Calculated results with some random noise added

Q: What does approximate HSE06 give for Mn migration by the interstitial mechanism in GaAs in F-43m (zinc-blende, charge +1, unpaired electrons: 4)?
A: The migration barrier in all three dimensions is 0.19 eV.

Task: estimate the approximate HSE06 result for Ga migration by the vacancy mechanism in AlN in P63mc (wurtzite, on Al's site, paired with a vacancy of Al, charge -3).
Answer: E_mig within the (0 0 1) plane 1.74 eV